These calculated values have been blurred a little, so none is exact.

The approximate r2SCAN+rVV10 with HSE06 band edges data give the valence offset (film less substrate) for CaSb₂O₆ (101̄1) with a Ge (111) overlayer as about 3.74 eV.
In the case of a substitutional Zn impurity (Ge or Si site) at the Si₀.₅Ge₀.₅-on-Si(001) interface (1.69×10¹⁴ atoms/cm²) (remark: the alloy is an ordered stand-in), the segregation energy (from the interior of Si0.5Ge0.5) from approximate r²SCAN is about 0.1 eV.
Based on approximate r2SCAN+rVV10, the work of separation for a ZnSiAs₂ (100)/BaCu₂O₂ (001) stack is estimated at about 1.17 J/m².
For reference, the approximate r²SCAN segregation energy (from the interior of Si) for substitutional Te on Ge or Si sites at the Si/Si₀.₇₅Ge₀.₂₅(001) heterointerface (1.66×10¹⁴ atoms/cm²) (remark: the alloy is an ordered stand-in) is about 0.0 eV.
The approximate r2SCAN+rVV10 with HSE06 band edges value of the conduction offset (film less substrate) for I4mm BaSrTi2O6(110) [perovskite (100)] on Pmc21 InGaN2(100) [wurtzite (11-20)] is about -0.2 eV.
Here the vacancy formation energy for diffusion of the Mg_Ag-v_Ag complex in fcc silver is given by approximate r²SCAN as 0.43 eV.
Here the hole barrier from the first layer into the second for the AlAs/AlAsP (P content 18.75%) heterojunction (substrate: GaAs(001)) is given by approximate HSE06+SOC as about -0.04 eV.
Approximate r2SCAN+rVV10 with HSE06 band edges | a ScB₂ (101̄1)/SiGe (110) stack (remark: this method failed a lab check: a barrier's change between two metals on one substrate) | hole barrier | 1.11 eV
Approximate HSE transition level above valence band (+4/+3) for Hf on In's site next to W on In's site in InGaZnO4 (P2/m, an ordered alloy) (remark: Hf_In–W_In(+4) may not be converged): about 1.78 eV.
Approximate HSE | an Al vacancy defect paired with interstitial H (v_Al–Hᵢ) in θ-aluminum oxide (C2/m, no. 12) | transition level below conduction band (0/-1) | 4.94 eV
Approximate r²SCAN segregation energy (from the interior of Si) for substitutional Te on Ge or Si sites at the Ge/Si(001) interface (0.84×10¹⁴ atoms/cm²): about 0.10 eV.
Estimated hole barrier from the first layer into the second for the MgSSe (Se content 6.25%)/CdMgS (Cd content 18.75%) heterojunction (substrate: GaAs(001)) (approximate HSE06+SOC): 0.06 eV.
System: a substitutional N impurity (Ge or Si site) at the Si₀.₅Ge₀.₅-on-Si(001) interface (1.69×10¹⁴ atoms/cm²) (remark: another sort of site lies lower; the alloy is an ordered stand-in); functional: approximate r²SCAN; segregation energy (from the interior of Si): -0.1 eV.
The binding energy (positive if they attract) (Al_Si(0) + F_O(+1) → Al_Si–F_O(+1)) for Al on Si's site next to F on O's site in HfSiO4 (I41/amd), according to approximate HSE, is 0.4 eV.
The approximate HSE functional places the metastable transition level below conduction band (+1/0) for As on the N site paired with Mg on the Ga site (As_N–Mg_Ga) in wurtzite gallium nitride (P6₃mc, no. 186) (remark: As_N–Mg_Ga can rearrange into a lower defect) at about 2.25 eV.
The entry for migration of the Sb interstitial in rhombohedral lithium tantalate (3+ charge state) records the approximate r²SCAN upper bound on the migration barrier (in all three dimensions) as about 4.88 eV.
